Values estimated by a neural network for materials that may not exist (not calculations)

Formula	Symmetry	Method	Electron effective mass [m₀]
CuSi₄Ni₃W₄O₂₄	P1̄, triclinic	ML-r²SCAN+U	13.1
Ga₅CuTe₈	P4̄2m, tetragonal	ML-r²SCAN+rVV10	0.268